The following values are all machine-learning estimates of the named functional's results, rather than calculations or measurements. Some random noise has been added.

Result for substitutional arsenic at an interface site in the NbPt2/Si(111) stack (remark: an idealized interface), ML-DFT-r2SCAN level, interface segregation energy (lowest-energy interface site minus semiconductor bulk site): -1.2 eV.
We consider one tin atom in place of a host Si atom at the Na/SiGe(001) interface (remark: an idealized interface), for which the ML-DFT-r2SCAN interfacial segregation energy is 0.0 eV.
Density functional theory with ML-DFT-r2SCAN puts the interfacial segregation energy for NbS on Si(001) with the copper interstitial at the interface (remark: an idealized interface) at about -1.24 eV.
Estimated dopant segregation energy (best interface site relative to the semiconductor interior, negative if the interface is preferred) for boron at a site normally held by Si located at the Si(111)/Zr5Ge3 (Mn5Si3 type) boundary (remark: an idealized interface) (ML-DFT-r2SCAN): -1.4 eV.
For the interfacial segregation energy of substitutional aluminum at the boundary between SiGe(110) and a film of Pt3Si (remark: an idealized interface), ML-DFT-r2SCAN yields -1.1 eV.
We consider selenium on a host lattice site at the plane of contact between HfN (rock salt) and Si(001) (remark: an idealized interface), for which the ML-DFT-r2SCAN energy of segregation (dopant at the optimal interface site minus dopant in the semiconductor) is -1.2 eV.
According to ML-DFT-r2SCAN, the segregation energy per dopant atom for an interface between Cr3Si (A15) and SiGe(110) containing one vanadium atom in an interstitial position (remark: an idealized interface) equals -3.5 eV.
Using ML-DFT-r2SCAN, we find that the bulk-to-interface segregation energy for a single platinum interstitial at an interface site in the Nb/SiGe(110) stack (remark: an idealized interface) is -3.01 eV.
